Compound & Space group & System & Theory & Remark & Result \\
\hline
ordered Hf0.5Ti2.5N2 & C2/m & V_N[0] center, N-rich & ML-r²SCAN & - & defect formation energy 3.97 eV \\
NbTi3N4 & Pm-3m & - & ML-PBEsol with spin–orbit coupling & - & electron-phonon resistivity at 300 K 18.6 μΩ cm \\
LuGaO3 & P6_3cm & T = 300 K & ML-r²SCAN & - & monoisotopic lattice thermal conductivity 14.6 W/(m K) \\
C12H9EuIn2P8 & Cc & - & ML-r2SCAN+rVV10 & - & predicted Eg 0.12 eV \\
CdAlAsS & Pca2_1 & - & ML-r²SCAN & - & r2SCAN-calculated ε_inf 6.77 \\
Cu9SiNi2Ru4Rh & P4/mmm & - & ML-r²SCAN & - & predicted Eg 0.00 eV \\
(100) Nb6Pd7Al16 surface & Fm-3m & - & ML-r2SCAN+rVV10 & - & electron work function 4.55 eV \\
tetragonal TaAs(001)/cubic BN(110) Schottky contact & - & - & ML-r2SCAN+rVV10 with HSE06 band edges & this method failed a lab check & n-type barrier height 3.27 eV \\
SrCuO2 & P4/mmm & O vacancy hopping, path: the easiest & ML-r2SCAN on a learned potential's paths & - & E_mig 0.99 eV \\
Ti2Ir2PdGaAl2 & P-4m2 & - & ML-r²SCAN & - & predicted Eg 0.00 eV \\
Cr2ON & R3m & - & ML-r²SCAN & - & intraband plasma frequency 2.32 eV \\
(101) BaAg2Ge2 surface & I4/mmm & - & ML-r2SCAN+rVV10 & - & electron work function 2.38 eV \\
La4Si2O7Te3 & I4_1/amd & - & ML-r²SCAN & - & static relative permittivity 19.2 \\
MgAl11O20 & Cm & - & ML-HSE06 & - & optical dielectric constant 3.24 \\
Rh & - & Ti at infinite dilution & ML-r²SCAN & - & E_sol relative to the pure solute element -2.68 eV \\
MnInAl2 & I4/mcm & - & ML-r²SCAN & - & K0 71 GPa \\
(0001) Ca2Cr3Ge surface & R-3m & - & ML-r2SCAN+rVV10 & - & γ_surf 1.07 J/m^2 \\
LaY6Zn7Au4 & P4mm & - & ML-r²SCAN & - & formation energy per atom -0.60 eV atom⁻¹ \\
Ac2ZnSe4 & Pnma & - & ML-r2SCAN+rVV10 & - & formation energy per atom -1.86 eV atom⁻¹ \\
Tc dissolved in Cu at 400 K & - & - & ML-r²SCAN & - & GB segregation free energy -0.31 eV \\
CaTh2S5 & P21/c & - & ML-r2SCAN+rVV10 & - & elastic shear modulus 38.4 GPa \\
BaIrCu2 & Cm & - & ML-r²SCAN & - & intraband plasma frequency 3.33 eV \\
Ti2Cu3/Ga2AsSb(110) & - & - & ML-r²SCAN & - & interfacial energy per unit area (γ_int) 0.00 J/m^2 \\
HgIn4P4S & R3m & Sn_In center & ML-r2SCAN+rVV10 with HSE06 band edges & further charges may be stable & (0/+) donor level above the valence band 1.14 eV \\
Cs2LiVF6 & C2/m & - & ML-r2SCAN+U & - & hole effective mass 44 m_e \\
Zr5Ge3/InGaAs2(110) & - & - & ML-r²SCAN & - & interfacial energy per unit area (γ_int) 0.16 J/m^2 \\
TiHf–a-HfO2 interface & - & - & ML-r²SCAN & a learned potential made the glass; this method failed a lab check & gate electrode EWF 3.55 eV \\
KTlBr2 & P4/mmm & - & ML-r2SCAN+rVV10 & - & average electron effective mass 0.34 m_e \\
Rb2MgSiS4 & P2_1/m & - & ML-r2SCAN+rVV10 & - & average electron effective mass 0.52 m_e \\
(101) BaMg7Ag5 surface & Imm2 & - & ML-RPBE & - & *CO adsorption energy ΔE from RPBE -0.58 eV \\
cubic GaP(100) deposited on cubic BeSe(100), lattice match 2 & - & - & ML-r2SCAN+rVV10 with HSE06 band edges & - & band offset VBM(GaP) − VBM(BeSe) 0.45 eV \\
Li2BeI4 & I-42m & - & ML-r2SCAN+rVV10 & - & isotopically pure average lattice thermal conductivity at 300 K (r2SCAN, BTE) 1.21 W/(m K) \\